- Rb2PbSnI2Cl4 [P21/c], (11-1) surface: ML-r²SCAN+rVV10 surface energy 0.22 J/m2
- Al₂Sr₂BaTe₂O₄ [I4̄2m], Sr_O center: ML-HSE (remark: further charges may be stable) transition level above valence band (0/-1) 2.42 eV
- crystalline Mo₃TiN₄/amorphous Al₂O₃, interfacial oxygen 4.5 nm⁻²: ML-r²SCAN (remark: a learned potential made the glass) unrelaxed work of separation 3.23 J/m²
- a-HfO₂-Nb₂O₅-SiO₂-Na₂O (molar ratio 76.4:9:11.2:3.4): ML-r²SCAN+rVV10 (remark: a learned potential made the glass) density 7.56 g/cm³
- Ta2NbCr3C6 [Cmmm]: ML-r²SCAN bulk modulus 276 GPa
- SrSi₂Ge₂Te₉ [P1̄]: ML-r²SCAN formation energy -0.33 eV/atom
- MoTi₆Sc₂N₉ [P1], (110) facet: ML-r²SCAN surface energy 1.44 J/m2
- crystalline AlTiN₂/amorphous ZrO₂, interfacial oxygen 7 nm⁻²: ML-r²SCAN (remark: a learned potential made the glass) unrelaxed work of separation 5.17 J/m²
- hexagonal WS₂(0001) with a tetragonal BaCu₂O₂(100) overlayer: ML-r²SCAN+rVV10 with HSE06 band edges valence offset (film less substrate) 0.36 eV
- NbZr₂HfSb₂ [I4/mmm], Sb vacancy (V_Sb) diffusion, path: the easiest: ML-r²SCAN on a learned potential's paths migration barrier 1.66 eV
- rhombohedral Sb₂TeSe₂(0001) contacted by pyrite-type PdAs₂(100): ML-r²SCAN+rVV10 with HSE06 band edges (remark: this method failed a lab check) electron barrier -0.03 eV
- Ti₃LaO₆ [Cm]: ML-r²SCAN+U hole mass 7.9 m_e